YPt2/6H-SiC(0001) stack; ML-r2SCAN; interface energy 1.17 J/m^2
KRb3Na6Fe2O8 (P21/c); ML-r²SCAN+U (remark: without LO-TO splitting); highest Γ-point phonon frequency 645 1/cm
Ba18Sn2Bi6As3Ru4Se11(100) surface (C2/m); ML-r²SCAN+rVV10; surface energy per unit area 0.53 J/m^2
RbCaRe2IrO9 (Pmm2); ML-HSE06; estimated bandgap energy 0.09 eV
MoS2 monolayer on a Nb(110) electrode; ML-r²SCAN+rVV10; unrelaxed separation energy per unit area 2.29 J/m^2
BaAgZnGaTe4 (I-4); ML-r²SCAN+rVV10; estimated bandgap energy 0.71 eV
Imma Zn2SnO4(100) [spinel (110)] on I-42m Cu2CdGeTe4(001); ML-r²SCAN+rVV10 with HSE06 band edges; VBM of the film relative to the substrate -2.18 eV
P63/mmc BN(0001) on I-42d CdSnP2(110); ML-r²SCAN+rVV10 with HSE06 band edges; VBM of the film relative to the substrate -1.34 eV
La0.9Zr0.1O0.62N0.62 glass; ML-r2SCAN (remark: a learned potential made the glass); static dielectric constant ε_0 28.5
CaSbS2F (P4/nmm); ML-r2SCAN; enthalpy of formation -1.90 eV per atom
C2RhB6(021) surface (Pbam); ML-r2SCAN; vacuum work function 4.94 eV
Mg3BeTe2S2 (P21212); ML-r2SCAN; static k value 7.5